Estimates, from a fitted model

Columns: ML-estimated bandgap [electronvolts]; ML-estimated volume per atom [Å³]; ML-estimated Debye temperature Θ_D [kelvin]; ML-estimated formation enthalpy [eV atom⁻¹]
Pb₀.₄₇Ge₀.₅₃Se | 0.79, 26.0, 170, -0.41
Se₀.₉₈Te₀.₀₂ | 1.82, 27.6, 150, 0.03
Pmn2₁ Cu₂CdGeS₃.₇₆Se₀.₂₄ | 1.95, 20.1, 290, -0.51
P63/mcm Rb3ErGe2O7 | 4.91, 17.56, 310, -2.4
Cl₃I₃K₂Te | 1.71, 35.5, 140, -1.1
F4̄3m Te₀.₈₈CdSe₀.₁₂ | 1.42, 32.6, 160, -0.53
Sr₂Cd₀.₉₉Zn₀.₀₁P₂ | 1.68, 27.0, 280, -1.0
Cu₂CdGeS₂.₀₁Te₁.₉₉ | 1.37, 23.6, 230, -0.35
P6₃/mcm Bi₂V₁.₈Ta₁.₂S₆ | 0.26, 20.6, 210, -0.9
RbHoFe3BO8 | 2.02, 12.15, 440, -2.4
Al₅Mg₄NaSe₁₂ | 3.27, 24.3, 240, -1.3
Pc Ag₂GeS₄Zn | 2.55, 21.4, 250, -0.50
Cd4O3 | 1.39, 15.38, 250, -1.1
Fd-3m Na0.96Li0.04NbN2 | 1.85, 11.90, 530, -1.0
P6₃/mmc In₀.₉₉₅S₀.₀₉₉₅Se₀.₈₉₅₅B₀.₀₁ | 1.36, 28.1, 170, -0.61
YTaS2O | 0.93, 17.49, 310, -2.3
Br₃Ca₁₀S₁₃Sc₃ | 3.09, 23.9, 330, -2.3
Al4Cu2Te7 | 2.07, 28.4, 220, -0.52
WS₁.₈O₀.₂ | 2.00, 17.62, 260, -0.9
Gd2Ru0.4Ir1.6O7 | 0.67, 12.30, 380, -2.3
Rb2SI6 | 1.51, 40.1, 110, -0.68
I4₁md NbO₄Ru | 0.90, 11.00, 520, -2.1
Bi₃HgK₆Na₃S₁₀ | 2.03, 27.5, 190, -1.0
NdO₃Y | 5.39, 14.72, 450, -3.8